Machine-learning estimates, not calculations

{"formula": "BN", "sg": "F-43m", "case": "Al on B's site next to O on N's site", "xc": "ML-predicted DFT-HSE06", "binding energy (positive if they attract) (Fermi level at mid-gap) [eV]": 0.45}
{"formula": "HfZrO₄ (HZO)", "sg": "Pc, #7", "case": "Hf-site Ag adjacent to Hf-site Ge, compositionally ordered alloy", "xc": "ML-predicted DFT-HSE06", "binding energy (positive if they attract) (Ag_Hf(-3) + Ge_Hf(-2) → Ag_Hf–Ge_Hf(-5)) [eV]": -0.44}
{"formula": "α-quartz SiO2", "sg": "P3221", "case": "As on Si's site next to interstitial Cr", "xc": "ML-predicted DFT-HSE06", "binding energy (positive if they attract) (between neutral defects) [eV]": 2.95}
{"formula": "alpha-Al2O3", "sg": "R-3c", "case": "Ga on Al's site next to N on O's site", "xc": "ML-predicted DFT-HSE06", "binding energy (positive if they attract) (Ga_Al(-2) + N_O(-1) → Ga_Al–N_O(-3)) [eV]": -0.87}
{"formula": "wurtzite gallium nitride", "case": "Co interstitial defect adjacent to a F interstitial defect", "xc": "ML-predicted DFT-HSE06", "binding energy (positive if they attract) (between neutral defects) [eV]": 3.43}
{"formula": "CaF2", "sg": "Fm-3m", "case": "Si on F's site next to a vacancy of F", "xc": "ML-predicted DFT-HSE06", "binding energy (positive if they attract) (Si_F(0) + v_F(+1) → Si_F–v_F(+1)) [eV]": 1.22}
{"formula": "monoclinic zirconia", "case": "Zr-site Fe adjacent to Zr-site Zn", "xc": "ML-predicted DFT-HSE06", "binding energy (positive if they attract) (between neutral defects) [eV]": 0.66}
{"formula": "zinc-blende gallium arsenide", "case": "Co interstitial defect adjacent to a H interstitial defect", "xc": "surrogate DFT-HSE06", "binding energy (positive if they attract) (Co_i(+1) + H_i(-1) → Co_i–H_i(0)) [eV]": 0.87}
{"formula": "molybdenite (molybdenum disulfide)", "sg": "P6₃/mmc, #194", "case": "S on the Mo site adjacent to Mo-site Ta", "xc": "ML-estimated DFT-HSE06", "binding energy (positive if they attract) (S_Mo(-1) + Ta_Mo(-1) → S_Mo–Ta_Mo(-2)) [eV]": -0.24}
{"formula": "hafnon (hafnium silicate)", "case": "Hf-site Re adjacent to O-site Se", "xc": "surrogate DFT-HSE06", "binding energy (positive if they attract) (Re_Hf(-3) + Se_O(0) → Re_Hf–Se_O(-3)) [eV]": 1.55}
{"formula": "CuAu-I ordered InGaAs₂", "sg": "P4̄m2, #115", "case": "Ga-site Be adjacent to Ga-site K, compositionally ordered alloy", "xc": "ML-estimated DFT-HSE06", "binding energy (positive if they attract) (Be_Ga(-1) + K_Ga(0) + h⁺ → Be_Ga–K_Ga(0)) [eV]": 0.61}
{"formula": "rhombohedral LaAlO3", "sg": "R-3c", "case": "Ge on Al's site next to a vacancy of O", "xc": "ML-predicted DFT-HSE06", "binding energy (positive if they attract) (between neutral defects) [eV]": 0.76}
{"formula": "A-type lanthanum oxide", "case": "O-site S adjacent to a K interstitial defect", "xc": "ML-DFT-HSE06", "binding energy (positive if they attract) (Fermi level at mid-gap) [eV]": 0.16}
{"formula": "α-quartz germanium dioxide", "case": "Ge-site Ag adjacent to an O-site vacancy", "xc": "surrogate DFT-HSE06", "binding energy (positive if they attract) (Ag_Ge(0) + v_O(+2) → Ag_Ge–v_O(+2)) [eV]": 1.91}
{"formula": "ferroelectric orthorhombic hafnium oxide", "case": "Hf-site Li adjacent to an O-site vacancy", "xc": "estimated DFT-HSE06", "binding energy (positive if they attract) (Li_Hf(-3) + v_O(0) → Li_Hf–v_O(-3)) [eV]": 0.23}
{"formula": "MgO (magnesium oxide)", "sg": "Fm3̄m, #225", "case": "O-site Te adjacent to an O-site vacancy", "xc": "ML-estimated DFT-HSE06", "binding energy (positive if they attract) (between neutral defects) [eV]": 0.76}
{"formula": "wurtzite AlN", "sg": "P63mc", "case": "Sn on Al's site next to W on Al's site", "xc": "surrogate DFT-HSE06", "binding energy (positive if they attract) (Fermi level at the conduction band's bottom) [eV]": 0.4}
{"formula": "cubic yttrium oxide", "case": "Y-site Hf adjacent to Y-site Mg", "xc": "ML-estimated DFT-HSE06", "binding energy (positive if they attract) (between neutral defects) [eV]": 4.64}
{"formula": "tetragonal strontium titanate", "case": "Sr-site C adjacent to O-site S", "xc": "ML-predicted DFT-HSE06", "binding energy (positive if they attract) (C_Sr(+2) + S_O(0) → C_Sr–S_O(+2)) [eV]": 1.29}
{"formula": "2H-tungsten disulfide", "sg": "P6₃/mmc, #194", "case": "W-site Ge adjacent to S-site N", "xc": "estimated DFT-HSE06", "binding energy (positive if they attract) (Ge_W(0) + N_S(0) → Ge_W–N_S(0)) [eV]": 0.01}
{"formula": "diamond cubic silicon", "case": "vacancy adjacent to a Mn interstitial defect", "xc": "ML-predicted DFT-HSE06", "binding energy (positive if they attract) (v_Si(-1) + Mn_i(0) → v_Si–Mn_i(-1)) [eV]": 2.93}
{"formula": "beta-Ga2O3", "sg": "C2/m", "case": "Ge on Ga's site next to interstitial K", "xc": "ML-predicted DFT-HSE06", "binding energy (positive if they attract) (Fermi level at mid-gap) [eV]": -0.36}
{"formula": "ZrSiO4", "sg": "I41/amd", "case": "Ta on Zr's site next to a vacancy of Si", "xc": "surrogate DFT-HSE06", "binding energy (positive if they attract) (Ta_Zr(0) + v_Si(-4) → Ta_Zr–v_Si(-4)) [eV]": 0.58}
{"formula": "4H-silicon carbide", "sg": "P6₃mc, #186", "case": "Be interstitial defect adjacent to a vanadium interstitial defect", "xc": "ML-estimated DFT-HSE06", "binding energy (positive if they attract) (Be_i(0) + vanadium_i(-1) → Be_i–vanadium_i(-1)) [eV]": 1.31}
{"formula": "wurtzite beryllium oxide", "case": "O-site Cl adjacent to O-site P", "xc": "surrogate DFT-HSE06", "binding energy (positive if they attract) (Cl_O(+1) + P_O(-1) → Cl_O–P_O(0)) [eV]": 1.05}
{"formula": "Si2N2O", "sg": "Cmc21", "case": "As on O's site next to interstitial Ni", "xc": "ML-estimated DFT-HSE06", "binding energy (positive if they attract) (As_O(+1) + Ni_i(+1) → As_O–Ni_i(+2)) [eV]": 0.35}
{"formula": "InGaZnO4", "sg": "P2/m", "case": "Ba on Ga's site next to Y on Ga's site, an ordered alloy", "xc": "estimated DFT-HSE06", "binding energy (positive if they attract) (Ba_Ga(-1) + Y_Ga(0) → Ba_Ga–Y_Ga(-1)) [eV]": 0.14}
{"formula": "diamond-cubic germanium", "sg": "Fd3̄m, #227", "case": "As substitutional adjacent to a vanadium interstitial defect", "xc": "ML-DFT-HSE06", "binding energy (positive if they attract) (Fermi level at mid-gap) [eV]": -0.05}
{"formula": "tetragonal tin monoxide", "case": "Sn-site Be adjacent to an O-site vacancy", "xc": "ML-estimated DFT-HSE06", "binding energy (positive if they attract) (Be_Sn(0) + v_O(0) → Be_Sn–v_O(0)) [eV]": 0.84}
{"formula": "zinc-blende InP", "sg": "F-43m", "case": "Ga on P's site next to Sn on In's site", "xc": "estimated DFT-HSE06", "binding energy (positive if they attract) (between neutral defects) [eV]": 1.31}
{"formula": "cassiterite (tin dioxide)", "case": "Sn-site Mg adjacent to Sn-site Mg", "xc": "estimated DFT-HSE06", "binding energy (positive if they attract) (between neutral defects) [eV]": 1.73}
{"formula": "cubic BAs", "sg": "F-43m", "case": "Ca on B's site next to Li on B's site", "xc": "ML-DFT-HSE06", "binding energy (positive if they attract) (Ca_B(-1) + Li_B(-1) → Ca_B–Li_B(-2)) [eV]": 0.21}